Machine-learning estimates, not calculations

When the titanium aluminide (110)/cubic tantalum nitride (100) interface is calculated with surrogate r2SCAN+rVV10, the work of separation is 2.6 J/m².